Surrogate-model predictions

When the nearest-neighbour configuration of Br occupying one O site and Ca at a site normally held by Al in α-Al2O3 is calculated with ML-predicted HSE06, the binding energy (positive if they attract) (between neutral defects) is 7.8 eV. We ran estimated HSE06 on I replacing a Ge atom paired with substitutional P on the Ge sublattice in diamond-cubic Ge (Fd-3m) (remark: shallow levels aren't counted) and found that its +1/0 charge-state transition energy above the VBM is 0.57 eV. We ran ML-estimated HSE06 on the Br_Te-Br_Te pair in sphalerite ZnTe and found that its energy released by the reaction Br_Te(+1) + Br_Te(+1) → Br_Te–Br_Te(+2) is -0.09 eV. When a nearest-neighbor pair of a F interstitial and a Fe atom occupying a B site in bulk hexagonal BN is calculated with estimated HSE06 (remark: shallow levels aren't counted), the -1/-2 ionization level above the VBM is 4.45 eV. We ran estimated HSE06 on substitutional Sr on the Zr site with Ta substituting for Zr as its nearest neighbour in monoclinic ZrO2 (P21/c) and found that its binding energy with pair and constituents neutral is 3.42 eV. When N_Si–V_Si pair in the +2 charge state in Si (diamond-cubic) is calculated with ML-r2SCAN, the activation energy for migration is 2.89 eV. When the Sn_W-V_W complex in 2H-WS2 is calculated with surrogate HSE06, the binding energy (attraction positive) for Sn_W(-2) + v_W(-1) → Sn_W–v_W(-3) is 0.06 eV. We ran estimated HSE06 on Mg replacing a Hf atom paired with a Zn_Hf substitution in Hf0.5Zr0.5O2 in hafnia's polar orthorhombic form, with Hf and Zr in alternate (001) planes and found that its energy released by the reaction Mg_Hf(0) + Zn_Hf(-1) → Mg_Hf–Zn_Hf(-1) is 1.3 eV. We ran surrogate HSE06 on a nearest-neighbor pair of interstitial N and Ca in place of one Hf atom in monoclinic HfO2 (remark: shallow levels aren't counted) and found that its transition level above valence band (-3/-5) is 4.14 eV. We ran surrogate HSE06 on substitutional P on the N site directly beside the Ba_Ga substitutional defect in wurtzite GaN and found that its association energy for Ba_Ga(+1) + P_N(0) → Ba_Ga–P_N(+1) is 0.6 eV. When Be on Si's site next to Cd on Si's site in Si2N2O (Cmc21) is calculated with surrogate HSE06, the defect-pair binding energy for Be_Si(0) + Cd_Si(0) → Be_Si–Cd_Si(0) is 1.5 eV. We ran ML-estimated HSE06 on boron on the silicon site paired with tellurium on the oxygen site in α-quartz SiO2 (P3221) and found that its complex binding energy for total charge +3 is 4.02 eV. When a complex of Al in place of one Ti atom and Ta in place of one Ti atom in anatase TiO2 is calculated with estimated HSE06, the equilibrium binding energy at mid-gap is 0.11 eV. We ran ML-estimated HSE06 on Al on In's site next to Mg on In's site in zinc-blende InP and found that its binding energy (positive if they attract) (Al_In(0) + Mg_In(-1) → Al_In–Mg_In(-1)) is -0.01 eV. When F migration by the vacancy mechanism in SrTiO3 (I4/mcm) (tetragonal, on O's site, paired with a vacancy of O, charge +1) is calculated with surrogate r2SCAN, the migration energy is 2.1 eV. When Cd on Ga's site next to Nb on Ga's site in zinc-blende GaP is calculated with estimated HSE06, the binding energy evaluated at the conduction band's bottom is -0.04 eV.